Machine-learning estimates, not calculations

| formula | space group | case | theory | remark | result |
|---|---|---|---|---|---|
| 4H-SiC | - | Sb occupying one Si site as a nearest neighbour of P at a site normally held by C | ML-predicted HSE06 | - | binding energy evaluated at the valence band's top -0.74 eV |
| HfO2 | Pca21 | Ag_Hf with a neighbouring V_Hf in the -6 charge state, polar orthorhombic | surrogate HSE06 | - | rate-limiting migration barrier 2.48 eV |
| monoclinic ZrO2 | - | Li on Zr's site next to interstitial O | ML-predicted HSE06 | shallow levels aren't counted | -1/-3 level relative to the VBM 2.08 eV |